In3Pt2Ga8 [P2/m] | ML-r²SCAN | minimum unscreened plasma energy over polarizations 4.27 eV
MgPd6Ga5 [#194] | ML-r²SCAN | minimum unscreened plasma energy over polarizations 4.76 eV
La2Ga2Re9Pd2C4 [#164] | ML-r²SCAN | minimum unscreened plasma energy over polarizations 1.57 eV
ordered NbIn0.8Al0.2 [#123] | ML-r²SCAN | minimum unscreened plasma energy over polarizations 2.51 eV
SrMo6S8 [R-3] | ML-r²SCAN | minimum unscreened plasma energy over polarizations 1.01 eV
SrZnGe [#62] | ML-r²SCAN | minimum unscreened plasma energy over polarizations 1.23 eV
VGe13 [#12] | ML-r²SCAN | minimum unscreened plasma energy over polarizations 1.03 eV
Y4SbS3 [#65] | ML-r²SCAN | minimum unscreened plasma energy over polarizations 3.22 eV
Mg3VRu12 [#123] | ML-r²SCAN | minimum unscreened plasma energy over polarizations 3.87 eV
Sr3Ca12Y [P4/mmm] | ML-r²SCAN | minimum unscreened plasma energy over polarizations 2.29 eV
Sr9MgNi9Sn2 [Cmcm] | ML-r²SCAN | minimum unscreened plasma energy over polarizations 1.47 eV
LaMgNi4Sc2 [R-3m] | ML-r²SCAN | minimum unscreened plasma energy over polarizations 3.01 eV
Ag6ScSb [#123] | ML-r²SCAN | minimum unscreened plasma energy over polarizations 4.11 eV
MgPdGaAl [#160] | ML-r²SCAN | minimum unscreened plasma energy over polarizations 5.99 eV
La3ZnAl3Mg2 [P-62m] | ML-r²SCAN | minimum unscreened plasma energy over polarizations 1.78 eV
CrGa2Te4 [P-3m1] | ML-r2SCAN+rVV10 | minimum unscreened plasma energy over polarizations 1.20 eV